Ba6Cu4Ni2Pt15Rh2 (R-3m) was studied in ML-DFT (r2SCAN), where its interband ε2 (3 eV) equals 11.9.